Estimated by a model fitted to DFT

formula; functional; remark; work of separation [J/m²]
C2/m TaSb2(001) on Fdd2 PtF4(110); ML-estimated r2SCAN+rVV10; this method failed a lab check: work of separation; 4.3
TiAl3(001) (I4/mmm)/AgScSe2(10-12) (P-3m1); ML-estimated r2SCAN+rVV10; this method failed a lab check: work of separation; 1.8
Sr(001) on Si-terminated Mo5Si3(110); ML-estimated r2SCAN+rVV10; this method has passed no lab check, and failed one on pairs that react; 1.7
TbHg(111) (Pm-3m)/In(101) (I4/mmm); ML-estimated r2SCAN+rVV10; -; 2
PtF4(010) (Fdd2)/BaTiO3(100) (P4mm); ML-estimated r2SCAN+rVV10; -; 1.5
Pd(001) on MoSi-terminated Mo3Si(001); ML-estimated r2SCAN+rVV10; this method has passed no lab check, and failed one on pairs that react; 4.4
ZnTe(100) (F-43m)/NaInS2(10-14) (R-3m); ML-estimated r2SCAN+rVV10; -; 0.4
Cu(001) on VC(001); ML-estimated r2SCAN+rVV10; this method has passed no lab check, and failed one on pairs that react; 2.5
Pm(0001) (P6_3/mmc)/SiC(111)B (F-43m); ML-estimated r2SCAN+rVV10; this method failed a lab check: work of separation; 4.1
Pm-3m YB6(110) on Im-3m W(110); ML-estimated r2SCAN+rVV10; -; 4.2
Ti3Al(10-10) (P6_3/mmc)/CrO2(100) (P4_2/mnm); ML-estimated r2SCAN+rVV10; -; 5.3
P6/mmm SrPd5(10-10) on F-43m LiZnN(100); ML-estimated r2SCAN+rVV10; this method failed a lab check: work of separation; 2.3